Machine-learning estimates, not calculations

1. Pm-3m VTc(110) on Ccce AuSn4(010): ML-estimated r2SCAN+rVV10 work of separation 2.7 J m-2
2. Cmcm TaB(010) on P-62m Pd2Si(0001): ML-estimated r2SCAN+rVV10 work of separation 4.7 J m-2
3. I4/m Zr₅Te₄(100)/P6/mmm YSi₂(112̄0) junction: ML-estimated r2SCAN+rVV10 work of separation 0.6 J m-2
4. R-3m Bi(0001) on Fddd TiGe2(001): ML-estimated r2SCAN+rVV10 work of separation 0.7 J m-2
5. Pm3̄m TbHg(110)/R3̄c LaAlO₃(011̄2) junction: ML-estimated r2SCAN+rVV10 (remark: this method failed a lab check: work of separation) work of separation 1.8 J m-2
6. P-3m1 TiSe2(0001) on Pm-3m ZrRh3(110): ML-estimated r2SCAN+rVV10 work of separation 1.9 J m-2
7. Nb(110)/ZrSiO₄(101) interface: ML-estimated r2SCAN+rVV10 (remark: this method failed a lab check: a work of adhesion's change between two substrates) work of separation 1.8 J m-2
8. P4/nmm PrOBr(001)/Fd3̄m Ge(110) junction: ML-estimated r2SCAN+rVV10 work of separation 0.2 J m-2
9. Pm-3m K3AuO(110) on Pnma LaScO3(001): ML-estimated r2SCAN+rVV10 work of separation 0.7 J m-2
10. P4/mmm TiAl(001)/Fddd RuAl₂(111) junction: ML-estimated r2SCAN+rVV10 (remark: this method failed a lab check: work of separation) work of separation 3.4 J m-2
11. Fm-3m NaI(110) on Fddd RuAl2(111): ML-estimated r2SCAN+rVV10 work of separation 0.5 J m-2
12. I4/mmm Pt₂Si(101)/I4/mmm Tb₂O₂Te(102) junction: ML-estimated r2SCAN+rVV10 (remark: this method failed a lab check: work of separation) work of separation 1.4 J m-2
13. Pm3̄m Na₃OCl(110)/P4₂/ncm AuI(001) junction: ML-estimated r2SCAN+rVV10 work of separation 0.4 J m-2
14. P6₃/mmc Cd(101̄1)/Pm3̄m K₃OI(100) junction: ML-estimated r2SCAN+rVV10 (remark: this method failed a lab check: work of separation) work of separation 1 J m-2
15. Pnma NiGe(101)/P6/mmm YB₂(112̄0) junction: ML-estimated r2SCAN+rVV10 work of separation 2.9 J m-2
16. Im-3m W(100) on P4/nmm NdSF(001): ML-estimated r2SCAN+rVV10 (remark: this method failed a lab check: work of separation) work of separation 2.2 J m-2
17. P6₃/mmc Tl(101̄0)/Fd3̄m Ge(100) junction: ML-estimated r2SCAN+rVV10 (remark: this method failed a lab check: work of separation) work of separation 1.2 J m-2
18. CuAu(101)/Al-terminated Nb₂AlC(0001) interface: ML-estimated r2SCAN+rVV10 (remark: this method has passed no lab check, and failed one on pairs that react) work of separation 3.2 J m-2
19. P4/mmm MnPt(110)/Ibam Ba₂ZnBi₂(110) junction: ML-estimated r2SCAN+rVV10 (remark: this method failed a lab check: work of separation) work of separation 1.4 J m-2
20. Fm3̄m CoSi₂(111)/P6₃/mmc PtSb(101̄0) junction: ML-estimated r2SCAN+rVV10 work of separation 1.8 J m-2
21. Pnma MoGe₂(001)/I4₁/amd Sn(100) junction: ML-estimated r2SCAN+rVV10 work of separation 2.2 J m-2
22. P4̄m2 Si₃Ge(110) [diamond structure (100)]/Amm2 BaTiO₃(010) junction: ML-estimated r2SCAN+rVV10 work of separation 1.3 J m-2
23. R3̄c Ga₂O₃(011̄2)/Pmc2₁ AlInN₂(010) [wurtzite (10-10)] junction: ML-estimated r2SCAN+rVV10 work of separation 1.6 J m-2
24. Fm3̄m ThN(111)/C2/m TaTe₂(201̄) junction: ML-estimated r2SCAN+rVV10 work of separation 2.3 J m-2